Surrogate-model predictions

[surrogate r2SCAN+rVV10] BiOCl(001)/rhombohedral BaTiO3(11-20) interface: work of interfacial separation = 0.4 J m-2
[surrogate r2SCAN+rVV10] Fm-3m Rh2P(110) on Pnma YScO3(100) (remark: this method failed a lab check: work of separation): work of interfacial separation = 1.4 J m-2
[surrogate r2SCAN+rVV10] Sc(0001) bonded to N-terminated tungsten carbide-structured TaN(0001) (remark: this method has passed no lab check, and failed one on pairs that react): work of separation (WoS) = 7.3 J m-2
[surrogate r2SCAN+rVV10] MgAg(100)/Pd3S(110) interface: work of interfacial separation = 3.2 J m-2
[surrogate r2SCAN+rVV10] VFeSb(110)/Sr3As4(110) interface: work of interfacial separation = 2 J m-2
[surrogate r2SCAN+rVV10] I4/mmm BaO2(001) on F-43m SiGe(110): work of interfacial separation = 1.4 J m-2
[surrogate r2SCAN+rVV10] FePt(100)/La3TaO7(001) interface (remark: this method failed a lab check: work of separation): work of interfacial separation = 2.1 J m-2
[surrogate r2SCAN+rVV10] I4/mcm Ta2Ni(110) on Pm-3m Ni3Ge(111): work of interfacial separation = 5.3 J m-2
[surrogate r2SCAN+rVV10] ErMg(110)/TaO2(110) interface: work of interfacial separation = 2.8 J m-2
[surrogate r2SCAN+rVV10] Ir(100)/PrScO3(001) interface (remark: this method failed a lab check: work of separation): work of interfacial separation = 2.3 J m-2
[surrogate r2SCAN+rVV10] PdTe2(0001)/MoGe2(001) interface: work of interfacial separation = 1.8 J m-2
[surrogate r2SCAN+rVV10] TbTe(100)/Ag(100) interface: work of interfacial separation = 1.3 J m-2
[surrogate r2SCAN+rVV10] TaS3(10-2)/AgAlS2(101) interface (remark: this method failed a lab check: work of separation): work of interfacial separation = 0.3 J m-2
[surrogate r2SCAN+rVV10] Cs2PtCl6(111)/ScCl3(0001) interface: work of interfacial separation = 0.2 J m-2
[surrogate r2SCAN+rVV10] ThN(100)/Bi2Ir2O7(100) interface: work of interfacial separation = 4.3 J m-2
[surrogate r2SCAN+rVV10] Ba3P4(100)/NaMgAs(101) interface: work of interfacial separation = 0.5 J m-2